Learned estimates of DFT results (not first-principles results).

ML-r2SCAN with HSE06 band edges run on interface between PdSn4 and 4H-SiC(0001) (remark: this method failed a lab check) finished: Schottky barrier to the conduction band = 1.44 eV
ML-r2SCAN with HSE06 band edges run on ScAl3 on ZnSe(110) (remark: this method failed a lab check) finished: Schottky barrier to the conduction band = 0.60 eV
ML-r2SCAN with HSE06 band edges run on LaSe on 3C-SiC(110) (remark: this method failed a lab check) finished: Schottky barrier to the conduction band = 0.79 eV
ML-r2SCAN with HSE06 band edges run on TaB on In2AsP(001) (remark: this method failed a lab check) finished: Schottky barrier to the conduction band = 0.06 eV
ML-r2SCAN with HSE06 band edges run on interface between La2Ni3 and F-terminated diamond(100) (remark: this method failed a lab check) finished: Schottky barrier to the conduction band = 0.36 eV
ML-r2SCAN with HSE06 band edges run on LaGa2 on diamond(111) (remark: this method failed a lab check) finished: Schottky barrier to the conduction band = 3.95 eV
ML-r2SCAN with HSE06 band edges run on interface between PdGa and N-terminated diamond(100) (remark: this method failed a lab check) finished: Schottky barrier to the conduction band = 3.33 eV
ML-r2SCAN with HSE06 band edges run on NiSi2 on β-Ga2O3(100) (remark: this method failed a lab check) finished: Schottky barrier to the conduction band = 0.45 eV
ML-r2SCAN with HSE06 band edges run on interface between PdZn and CdS(0001) (remark: this method failed a lab check) finished: Schottky barrier to the conduction band = 0.32 eV
ML-r2SCAN with HSE06 band edges run on interface between HfH2 and Si(111), with Ga segregated at the interface (remark: this method failed a lab check) finished: Schottky barrier to the conduction band = 0.43 eV
ML-r2SCAN with HSE06 band edges run on interface between TiPdGe and InP(110) (remark: this method failed a lab check) finished: Schottky barrier to the conduction band = 0.26 eV
ML-r2SCAN with HSE06 band edges run on interface between AuGa and AlN(10-10) (remark: this method failed a lab check) finished: Schottky barrier to the conduction band = 2.68 eV